crystal & system & theory & heat of solution from its element [eV] \\
\hline
body-centered cubic Nb & dilute Au dopant & ML-r²SCAN & -0.66 \\